# Approximate values from a learned model for materials that may not exist (not simulated directly)

* FGeNO₄ (space group P1̄), at T = 300 K: ML-r²SCAN+U frequency below which phonons contribute 90% of κL 225 1/cm
* interface between Ru(0001) and Pt₂Si(112) (ThH2 structure): ML-r²SCAN+rVV10 (remark: this method failed a lab check) Young–Dupré contact angle 76 °
* ZrN(100) [Fm3̄m] on top of NiGe(101) [Pnma]: ML-r²SCAN+rVV10 contact potential difference -2.66 eV
* Mg2Si2As3P (space group C2): ML-r²SCAN+rVV10 and r²SCAN highest transverse thin-film piezoelectric coefficient e31,f 0.233 C/m2
* ZnAg6Ga2 (space group C2/m): ML-r2SCAN meta-GGA fraction of daylight transmitted by a 10-nm-thick film 27.5 %
* CdCl₆PuRb (space group P3̄1c): ML-r²SCAN+rVV10 shifted to the HSE06 gap Abbe's number 50.4
* Li(111) [Im3̄m] on top of SiB₃(110) [Imma]: ML-r²SCAN+rVV10 minimum distance across the interface d_min 2.20 Å
* ordered SiTe₁.₅S₀.₅ (space group Cm), N_S, in the growth environment that most promotes this defect: ML-r²SCAN+rVV10 with HSE06 band edges (remark: further charges may be stable) E_f(q = -1, EF = E_VBM) 3.38 eV
* ScZrOsIr (space group F-43m): ML-r2SCAN meta-GGA Debye temperature θD 357 K
* Br₆K₂MnPb (space group R3̄): ML-r²SCAN+U+rVV10 energy offset ΔE to the next same-spin valence band 0.143 eV
* MoN₃V₂ (space group P6̄m2): ML-r2SCAN meta-GGA F_vib(200 K) 76.6 meV per atom
* O₁₄RbSb₂V₃ (space group P2₁/m): ML-r²SCAN+U TCW -3 K